Machine-learning estimates, not calculations

When a pair made of Mn at an interstitial site and a Be substitutional on Al in corundum (Al₂O₃) is calculated with ML-predicted HSE06, the binding energy of the complex for Fermi energy at mid-gap (> 0 is attractive) is 1.23 eV.
We ran ML-estimated HSE06 on a pair made of Ni at an interstitial site and a S substitutional on C in 4H-SiC and found that its binding energy of the complex for Fermi energy at the conduction band edge (> 0 is attractive) is 0.92 eV.
When Ta on Hf's site next to W on Hf's site in HfO2 [Pca21] is calculated with surrogate HSE06 (remark: shallow levels aren't counted), the (4−/3−) CTL above the VBM is 5.45 eV.